Approximate values from a learned model:

Formula & Symmetry & Case & Functional & Remark & Result \\
\hline
cubic AlSb(110)/tetragonal AlInP$_{2}$(100) [zincblende (110)] heterointerface & - & - & ML-r2SCAN+rVV10 with HSE06 band edges & - & barrier height for holes going from AlSb to AlInP$_{2}$ 0.65 eV \\
Ca8Ge15RuO40 & Pm & - & ML-r2SCAN & - & total (electronic + ionic) dielectric constant 14.5 \\
Y2Pt5Ga & I4mm & (107) surface & an ML model of the study of adsorption in HSE06 (starting from r2SCAN's structures) & - & E$_{ads}$ of OH (HSE06) -0.85 eV \\
amorphous 31.7La$_{2}$O$_{3}$·27Al$_{2}$O$_{3}$·41.3ZrO$_{2}$ & - & - & ML-r2SCAN with HSE06's shift & a learned potential made the glass; this method failed a lab check & predicted Tauc bandgap E$_{g}$ 5.47 eV \\
TiIn$_{2}$F$_{6}$ & P$\bar{3}$m1 & - & ML-r2SCAN+U & without LO-TO splitting & highest Γ-point phonon frequency 593 cm⁻¹ \\
Zn$_{2}$Be$_{3}$Cs$_{8}$Sb$_{6}$P$_{4}$ & P2/c & at a temperature of 300 K & ML-r2SCAN+rVV10 & - & lattice contribution to thermal conductivity in the isotopically pure limit 0.54 W/(m·K) \\
single-layer SnSe on a NbSe$_{2}$ electrode & - & - & ML-r2SCAN+rVV10 & - & rigid work of separation 0.44 J/m^2 \\
In$_{3}$Pt$_{4}$Li (110) & Im$\bar{3}$m & - & ML-RPBE & - & adsorption energy of atomic hydrogen at the GGA-RPBE level -0.34 eV \\